Surrogate-model predictions

compound & space group & system & method & remark & result \\
\hline
4H-carborundum & #186 & complex of a substitutional Bi impurity at the C site and the C self-interstitial (Bi_C–C_i) & ML-estimated HSE06 hybrid DFT & shallow levels aren't counted & (0/-) level relative to the valence band maximum 2.06 eV \\
α-Al2O3 & R-3c & C on O's site next to interstitial Cu & ML-predicted HSE06 hybrid DFT & shallow levels aren't counted & (3+/+) level relative to the valence band maximum 2.27 eV \\
monoclinic HfO2 & P21/c & Nb on Hf's site next to Zr on Hf's site & ML-predicted HSE06 hybrid DFT & shallow levels aren't counted & (+/0) level relative to the valence band maximum 3.75 eV \\
2H-aluminium nitride & - & complex of a substitutional C impurity at the N site and a substitutional Sn impurity at the Al site (C_N–Sn_Al) & ML-HSE06 hybrid DFT & shallow levels aren't counted & (0/2-) level relative to the valence band maximum 5.26 eV \\
low quartz (silicon(IV) oxide) & - & complex of a Cu interstitial defect and a Li interstitial defect (Cu_i–Li_i) & ML-HSE06 hybrid DFT & shallow levels aren't counted & (3+/2+) level relative to the valence band maximum 0.89 eV \\
zinc-blende ZnSe & #216 & diffusion of interstitial Nb, singly positive & ML-predicted r2SCAN meta-GGA & - & migration barrier 1.2 eV \\
wurtzite gallium mononitride & - & complex of a Cr interstitial defect and the Ga self-interstitial (Cr_i–Ga_i) & estimated HSE06 hybrid DFT & shallow levels aren't counted & (2+/+) level relative to the valence band maximum 2.05 eV \\
zinc-blende gallium monoarsenide & - & complex of a substitutional K impurity at the Ga site and a substitutional Li impurity at the Ga site (K_Ga–Li_Ga) & ML-predicted HSE06 hybrid DFT & - & E_b (positive means attraction) for Fermi energy at mid-gap 0.1 eV \\
β-Si3N4 & P63/m & Sb on Si's site next to Zn on Si's site & estimated HSE06 hybrid DFT & - & E_b (positive means attraction) for neutral pair from neutral constituents 4.3 eV \\
diamond cubic elemental silicon & - & complex of a substitutional Se impurity and a Li interstitial defect (Se_Si–Li_i) & estimated HSE06 hybrid DFT & - & E_b (positive means attraction) for Se_Si• + Li_i• ⇌ (Se_Si-Li_i)•• -0.23 eV \\
2H-tungsten(IV) selenide & - & complex of a Cu interstitial defect and a N interstitial defect (Cu_i–N_i) & ML-estimated HSE06 hybrid DFT & shallow levels aren't counted & (2+/+) level relative to the valence band maximum 0.22 eV \\
monoclinic ZrO2 & P21/c & Zn on Zr's site next to a vacancy of Zr & estimated HSE06 hybrid DFT & - & E_b (positive means attraction) for Zn_Zr′′ + V_Zr′′ ⇌ (Zn_Zr-V_Zr)′′′′ 0.12 eV \\
rutile titanium(IV) oxide & #136 & diffusion of interstitial Mo, doubly positive & ML-estimated HSE06 hybrid DFT & - & migration barrier 1.69 eV \\
Ga2O3 & C2/m & W migration by the vacancy mechanism, β-phase, on Ga's site, paired with a vacancy of Ga, charge -2 & ML-estimated r2SCAN meta-GGA & - & migration barrier 2.91 eV \\
zinc-blende CdTe & F-43m & Al on Cd's site next to As on Te's site & estimated HSE06 hybrid DFT & - & E_b (positive means attraction) for neutral pair from neutral constituents 1.95 eV \\
zinc-blende indium monophosphide & #216 & complex of a Cl interstitial defect and an O interstitial defect (Cl_i–O_i) & estimated HSE06 hybrid DFT & - & E_b (positive means attraction) for neutral pair from neutral constituents 0.37 eV \\
zinc-blende ZnTe & #216 & diffusion of interstitial Al, singly positive & ML-estimated r2SCAN meta-GGA & - & migration barrier 0.99 eV \\
2H-WS2 & P63/mmc & Ca on W's site next to Se on S's site & ML-estimated HSE06 hybrid DFT & shallow levels aren't counted & (0/-) level relative to the valence band maximum 0.36 eV \\
carbon & #227 & complex of a substitutional N impurity and a substitutional Pt impurity (N_C–Pt_C) & ML-HSE06 hybrid DFT & shallow levels aren't counted & (+/0) level's depth below the conduction band minimum 3.48 eV \\
rhombohedral lithium metatantalate & #161 & diffusion of interstitial Sn, net charge +4 & ML-estimated r2SCAN meta-GGA & - & migration barrier 2.51 eV \\
hexagonal La2O3 & P-3m1 & Ge on La's site next to Re on La's site & ML-estimated HSE06 hybrid DFT & shallow levels aren't counted & (-/3-) level relative to the valence band maximum 4.35 eV \\
zinc-blende gallium monophosphide & - & complex of a substitutional B impurity at the Ga site and a substitutional In impurity at the Ga site (B_Ga–In_Ga) & surrogate HSE06 hybrid DFT & - & E_b (positive means attraction) for Fermi energy at the valence band edge 0.1 eV \\
ordered Hf0.5Zr0.5O2 & #7 & complex of a substitutional Al impurity at the Zr site and a substitutional In impurity at the Zr site (Al_Zr–In_Zr), an ordered alloy & ML-predicted HSE06 hybrid DFT & - & E_b (positive means attraction) for neutral pair from neutral constituents 1.26 eV \\
cubic yttrium sesquioxide & - & complex of a substitutional Zn impurity at the Y site and an O monovacancy (Zn_Y–V_O) & estimated HSE06 hybrid DFT & - & E_b (positive means attraction) for Zn_Y′ + V_O• ⇌ (Zn_Y-V_O)× 1.02 eV \\